Estimates, from a fitted model

# ML-estimated energy of formation [eV/atom]; ML-estimated volume per atom [Å³]
LiTcO4 | -1.70 13.3
BrF | -0.58 22
ZnO0.97F0.03 | -1.83 12.1
BaPbS3 | -1.14 28
tetragonal SnTe2 (#122) | -0.21 34
TcSbI | -0.14 26
RbCl2 | -1.50 33
NbCr2Fe2SiO10 | -2.41 10.8
Lu5Ga3 | -0.60 24
IrGe3 | -0.11 17.1
Ni2S | -0.37 12.5
AlZn | -0.06 15.9
Rb4V2O7 | -2.37 19.5
ErNi10V2 (I4/mmm) | -0.24 12.1
Ti4N | -0.83 14.5
K2NaLuCl6 | -2.42 28
rhombohedral SnClN (#160) | -0.49 18.8
Nd6ReO12 | -3.37 14.8
BaCeGdBrO4 | -3.40 18.8
Nb5Pb3 | -0.04 20
Y3SiSe2 | -1.72 24
KN | -0.13 22
As5O9 | -1.37 14.7
TeH8S8 | -0.13 16.4